Surrogate-model predictions

## TaMoN(001) (P4/nmm)/TbTe(100) (Fm3̄m) stack
ML-r²SCAN+rVV10 results
work of separation per unit area: 1.19 J m⁻²

## VTc(111) (Pm3̄m)/ZrS(001) (P4/nmm) stack
ML-r²SCAN+rVV10 results
work of separation per unit area: 2.78 J m⁻²